Surrogate-model predictions for known or invented materials (not simulated directly).

We ran ML-r2SCAN on TiCdCu2O5 (space group I4_1/amd, #141) and found that its hole effective mass is 3.11 m_0.
We ran ML-r2SCAN+rVV10 on CuInHfS4 (space group Imma, #74) and found that its hole effective mass is 0.84 m_0.
When BiNi2AlP2O10 (space group P2_1/m, #11) is calculated with ML-r2SCAN+U, the hole effective mass is 7.2 m_0.
We ran ML-r2SCAN on MgSiAsP (space group I212121) and found that its hole effective mass is 0.49 m_0.
We ran ML-r2SCAN+rVV10 on Mn3P6H12C4N2 (space group Pmc2_1, #26) and found that its hole effective mass is 3.6 m_0.
We ran ML-r2SCAN on Bi16TiSn15O56 (space group P-1, #2) and found that its hole effective mass is 4.0 m_0.
We ran ML-r2SCAN on ZnTiSnSe2S2 (space group C2, #5) and found that its hole effective mass is 0.53 m_0.
We ran ML-r2SCAN on LiBaAsSe3 (space group P-3, #147) and found that its hole effective mass is 1.68 m_0.
We ran ML-r2SCAN+rVV10 on In4SbAsSe3 (space group Ama2, #40) and found that its hole effective mass is 0.60 m_0.
We ran ML-r2SCAN, averaged at 300 K, over all directions on LiMgAlO3 (space group Imm2, #44) and found that its average hole effective mass is 1.89 m_0.
When CaAs (space group P-62m, #189) is calculated with ML-HSE06 with spin–orbit coupling, the hole effective mass is 0.42 m_0.
When Cs2LiGaF6 (space group Fm-3m, #225) is calculated with ML-r2SCAN, the hole effective mass is 7.6 m_0.
We ran ML-r2SCAN+rVV10 on C17H13N3O2Pa (space group P-1, #2) and found that its hole effective mass is 10.5 m_0.
When AlBr4 (space group Cmmm) is calculated with ML-r2SCAN+rVV10, the hole effective mass is 2.37 m_0.
We ran ML-r2SCAN+rVV10 on Cs4SeO (space group P4/mmm, #123) and found that its hole effective mass is 2.61 m_0.
We ran ML-r2SCAN on EuAl2SiN4 (space group Pmn2_1, #31) and found that its hole effective mass is 28.0 m_0.
When Cs2Rb4Y3Tl2AgBr18 (space group P-1, #2) is calculated with ML-r2SCAN+rVV10, the hole effective mass is 4.5 m_0.
When Zn3Cd2HgS6 (space group Aea2) is calculated with ML-r2SCAN, the hole effective mass is 0.91 m_0.
We ran ML-r2SCAN on Zr6SnO2F22 (space group P6_3mc, #186) and found that its hole effective mass is 16.5 m_0.
When K2Ru(AlO)(AlO2)2F3 (space group P2_1/m, #11) is calculated with ML-r2SCAN, the hole effective mass is 5.2 m_0.
When C2H3N5O2 (space group P2_12_12_1, #19) is calculated with ML-r2SCAN, the hole effective mass is 12.4 m_0.
When ZnRh2SiS6 (space group I4_1/amd, #141) is calculated with ML-r2SCAN+rVV10, the hole effective mass is 1.90 m_0.
We ran ML-r2SCAN on K2Ti(IO3)6 (space group R-3, #148) and found that its hole effective mass is 4.9 m_0.
We ran ML-r2SCAN+rVV10 on C4F13GaN2 (space group P-1, #2) and found that its hole effective mass is 20.0 m_0.
When Na6TeO6 (space group R-3) is calculated with ML-r2SCAN, the hole effective mass is 16.5 m_0.
We ran ML-r2SCAN on Ti2Pt2AlSb (space group I-42d) and found that its hole effective mass is 1.93 m_0.
We ran ML-r2SCAN on Mg2Al4ZrSiN8 (space group Pm, #6) and found that its hole effective mass is 2.17 m_0.
When MgSb (space group Pbca) is calculated with ML-r2SCAN+rVV10, the hole effective mass is 0.48 m_0.
We ran ML-r2SCAN on CaTeO4 (space group Pbcn, #60) and found that its hole effective mass is 5.3 m_0.
When SrThSi2O7 (space group C2, #5) is calculated with ML-r2SCAN, the hole effective mass is 3.4 m_0.
We ran ML-r2SCAN on NaPdRhO4 (space group P2_1, #4) and found that its hole effective mass is 4.7 m_0.
We ran ML-r2SCAN on Ca2MgSi3Ag6S12 (space group P-1) and found that its hole effective mass is 1.20 m_0.